Estimates for ideal, clean interfaces

ML-estimated r2SCAN+rVV10 run on P63/mmc Mg(10-11) on P63/mmc MnTe(10-10) (remark: this method failed a lab check: work of separation) finished: work of separation = 0.94 J/m²
ML-estimated r2SCAN+rVV10 run on hexagonal Cd(0001)/cubic LaRu2(111) interface finished: work of separation = 1.98 J/m²
ML-estimated r2SCAN+rVV10 run on cubic V3Si(110)/tetragonal ZnF2(110) interface (remark: this method failed a lab check: work of separation) finished: work of separation = 1.9 J/m²
ML-estimated r2SCAN+rVV10 run on orthorhombic PdSi(011)/hexagonal Mo2GaC(0001) interface finished: work of separation = 3.89 J/m²
ML-estimated r2SCAN+rVV10 run on cubic HfRu(100)/orthorhombic SrZnO2(100) interface (remark: this method failed a lab check: work of separation) finished: work of separation = 2.23 J/m²
ML-estimated r2SCAN+rVV10 run on mullite-type Bi2Al4O9(100)/perovskite LaRhO3(100) interface finished: work of separation = 0.9 J/m²
ML-estimated r2SCAN+rVV10 run on P4/mmm MnPt(101) on P-3m1 Ta2C(10-10) finished: work of separation = 4.49 J/m²
ML-estimated r2SCAN+rVV10 run on orthorhombic Ir3Si4(100)/tetragonal ZrH2(101) interface finished: work of separation = 3.2 J/m²
ML-estimated r2SCAN+rVV10 run on rhombohedral NaInS2(10-14)/cubic Rb2Se(110) interface finished: work of separation = 0.46 J/m²
ML-estimated r2SCAN+rVV10 run on P63/mmc Mg(10-10) on Fm-3m LiCl(100) (remark: this method failed a lab check: work of separation) finished: work of separation = 0.24 J/m²
ML-estimated r2SCAN+rVV10 run on tetragonal FePt(101)/cubic V3Si(100) interface finished: work of separation = 4.5 J/m²
ML-estimated r2SCAN+rVV10 run on Mg(0001) in contact with C40-structured VSi2(11−21) (remark: this method has passed no lab check, and failed one on pairs that react) finished: work of separation = 1.94 J/m²
ML-estimated r2SCAN+rVV10 run on cubic Ba3SnO(110)/cubic ZnSe(110) interface (remark: this method failed a lab check: work of separation) finished: work of separation = 1 J/m²
ML-estimated r2SCAN+rVV10 run on TaN(10-10) [P-6m2]/rock-salt CdO(100) interface (remark: this method failed a lab check: work of separation) finished: work of separation = 1.3 J/m²
ML-estimated r2SCAN+rVV10 run on monoclinic Y2Si2O7(110)/rhombohedral SrNiF6(11-20) interface finished: work of separation = 1.18 J/m²
ML-estimated r2SCAN+rVV10 run on hexagonal Sc5Si3(0001)/β-YSF(0001) interface (remark: this method failed a lab check: work of separation) finished: work of separation = 1.6 J/m²